NpTl₄O₅ (Pmn2₁, #31)
functional: ML-r²SCAN+U
formation energy: -1.72 eV/atom

Mg₃CaSrBaP₄ (Pmn2₁, #31)
functional: ML-LAK
estimated band gap: 1.68 eV

PtK₂O₃ (P6₃/mcm, #193)
functional: ML-r2SCAN meta-GGA
formation energy: -1.22 eV/atom

CoCaC₂ (Amm2, #38), neutral C vacancy, C-rich
functional: ML-r2SCAN meta-GGA
formation energy: 1.57 eV

HfBaPoO₆ (P312, #149)
functional: ML-r2SCAN meta-GGA
mean electron effective mass: 0.73 m_e

Au₅Rh₅Ba₂ (Pmmm, #47)
functional: ML-r2SCAN meta-GGA
formation energy: -0.30 eV/atom

MgP₉N (R-3m, #166), neutral Mg vacancy, Mg-rich
functional: ML-r2SCAN meta-GGA
formation energy: 3.99 eV

Ir₃Fe (Pmmn, #59), neutral Ir vacancy, Ir-rich
functional: ML-r2SCAN meta-GGA
formation energy: 1.54 eV